A fitted model's guesses for known or invented materials.

When S solute in Ta at 700 K is calculated with ML-r2SCAN, the grain boundary segregation free energy is -2.3 eV.